Predictions of a model fitted to DFT.

formula & theory & remark & work of separation (WoS) [J m-2] \\
\hline
cubic CeO$_{2}$(110)/tetragonal CuAu(001) interface & ML-r2SCAN+rVV10 & this method failed a lab check & 1.93 \\
Ruddlesden-Popper Ba$_{2}$ZrS$_{4}$(001)/hexagonal BaAgP(11$\bar{2}$0) interface & ML-r2SCAN+rVV10 & this method failed a lab check & 0.72 \\
P4mm PbTiO3(210) on P4/nmm BaHBr(001) & ML-r2SCAN+rVV10 & this method failed a lab check & 0.61 \\
P-3m1 ZrTe2(0001) on P63/mcm Ti5Si3(10-10) & ML-r2SCAN+rVV10 & this method failed a lab check & 1.76 \\
tetragonal MnO$_{2}$(110)/cubic CsH(100) interface, coincidence cell 2 & ML-r2SCAN+rVV10 & this method failed a lab check & 0.79 \\
hexagonal TaS$_{2}$(0001)/monoclinic SrBi$_{2}$O$_{4}$(100) interface & ML-r2SCAN+rVV10 & this method failed a lab check & 0.33 \\
hexagonal MoN(10$\bar{1}$1)/SiO$_{2}$(001) (P4$_{1}$2$_{1}$2) interface & ML-r2SCAN+rVV10 & this method failed a lab check & 2.47 \\
hexagonal Nb$_{4}$AlC$_{3}$(0001)/tetragonal Sr$_{4}$P$_{2}$O(001) interface & ML-r2SCAN+rVV10 & this method failed a lab check & 1.42 \\
trigonal Ge$_{2}$As$_{2}$Te$_{5}$(0001)/cubic CaF$_{2}$(110) interface & ML-r2SCAN+rVV10 & this method failed a lab check & 0.27 \\
L21 Co$_{2}$FeAl(110)/β-MoTe$_{2}$(001) interface, coincidence cell 2 & ML-r2SCAN+rVV10 & this method failed a lab check & 1.28 \\
hexagonal Nb$_{5}$N$_{6}$(0001)/monoclinic YTaO$_{4}$(010) interface & ML-r2SCAN+rVV10 & this method failed a lab check & 1.38 \\
Fm-3m Pt(111) on Fd-3m YPt2(111) & ML-r2SCAN+rVV10 & this method failed a lab check & 4.54 \\
Pnma YScO3(001) on Fm-3m Na2S(111), fit 2 & ML-r2SCAN+rVV10 & this method failed a lab check & 0.56 \\
tetragonal Hf$_{3}$Si$_{2}$(100)/trigonal Nd$_{2}$O$_{2}$Se(01$\bar{1}$1) interface & ML-r2SCAN+rVV10 & this method failed a lab check & 1.63 \\
fcc Pt(100)/SnSe(100) (Pnma) interface & ML-r2SCAN+rVV10 & this method failed a lab check & 2.10 \\
fcc Pt(111)/rhombohedral Ba$_{3}$Nb$_{2}$O$_{8}$(0001) interface & ML-r2SCAN+rVV10 & this method failed a lab check & 0.72 \\
rhombohedral Sb$_{2}$Te$_{2}$Se(0001)/hexagonal AlN(10$\bar{1}$0) interface, coincidence cell 2 & ML-r2SCAN+rVV10 & this method failed a lab check & 0.48 \\
rhombohedral Y$_{6}$WO$_{12}$(10$\bar{1}$1)/rhombohedral InF$_{3}$(0001) interface & ML-r2SCAN+rVV10 & this method failed a lab check & 2.06 \\
pyrochlore Bi$_{2}$Ru$_{2}$O$_{7}$(100)/hexagonal Ta$_{4}$AlC$_{3}$(0001) interface & ML-r2SCAN+rVV10 & this method failed a lab check & 4.10 \\
monoclinic Ba$_{2}$Bi$_{2}$O$_{5}$(100)/rhombohedral KPrO$_{2}$(10$\bar{1}$4) interface, coincidence cell 2 & ML-r2SCAN+rVV10 & this method failed a lab check & 0.54 \\
cubic CdTe(110)/chalcopyrite CuBS$_{2}$(101) interface & ML-r2SCAN+rVV10 & this method failed a lab check & 0.55 \\
orthorhombic ScGe$_{2}$(010)/monoclinic Sr$_{2}$B$_{2}$O$_{5}$(001) interface & ML-r2SCAN+rVV10 & this method failed a lab check & 1.02 \\
bcc Ra(100)/rhombohedral Al$_{2}$O$_{3}$(11$\bar{2}$3) interface, coincidence cell 2 & ML-r2SCAN+rVV10 & this method failed a lab check & 1.62 \\
rhombohedral KLaTe$_{2}$(01$\bar{1}$2)/rhombohedral RbPrSe$_{2}$(0001) interface & ML-r2SCAN+rVV10 & this method failed a lab check & 0.23 \\
Fm-3m Mg2Si(110) on I41/a BaWO4(001) & ML-r2SCAN+rVV10 & this method failed a lab check & 0.82 \\
Fm-3m Al(110) on I41/amd WB(112) & ML-r2SCAN+rVV10 & this method failed a lab check & 2.92 \\
Pnma La2TiO5(100) on P42/mnm ZnF2(100) & ML-r2SCAN+rVV10 & this method failed a lab check & 1.39 \\
Fm-3m SrTe(100) on P6/mmm LaZn5(11-21) & ML-r2SCAN+rVV10 & this method failed a lab check & 0.80 \\
bcc V(100)/orthorhombic SrGa$_{2}$Te$_{4}$(110) interface, coincidence cell 2 & ML-r2SCAN+rVV10 & this method failed a lab check & 2.22 \\
tetragonal ZrSiS(001)/hexagonal InGaO$_{3}$(10$\bar{1}$2) interface & ML-r2SCAN+rVV10 & this method failed a lab check & 0.88 \\
P4/mmm NbIr(101) on Fm-3m PmPo(100) & ML-r2SCAN+rVV10 & this method failed a lab check & 2.20 \\
Fm-3m KCl(100) on R-3m Cs2O(10-14) & ML-r2SCAN+rVV10 & this method failed a lab check & 0.29 \\